# Predictions of a model fitted to DFT (not first-principles results)

Calculations on Ba2Ta5O9 (P4/mmm) with ML-r²SCAN yield a C$_{33}$ of 370 GPa.

Calculations on Sr$_3$BeO$_4$ (R$\bar{3}$c, No. 167) with ML-r²SCAN yield a cohesive energy E$_c$ including the spin-orbit interaction of 5.56 eV per atom.